Predictions of a model fitted to DFT for real and hypothetical materials (not calculations)

With ML-r2SCAN+rVV10, we obtain for the Rb_Mg + Mg_Rb antisite pair in Rb2Mg2CuAgS4 (R3m) (charge: 0) an energy cost of swapping two nearby atoms of 2.13 eV.